# Surrogate-model predictions for known or invented materials

compound; symmetry; functional; remark; result
amorphous silicon germanium boron lanthanum oxide (Si0.57Ge0.21B0.11La0.11O1.89); -; ML-r2SCAN+rVV10; a learned potential made the glass; formation energy per atom -2.7 eV atom⁻¹
Sn3(BO3)4; #148; ML-r²SCAN; -; hole effective mass mh* 6 mₑ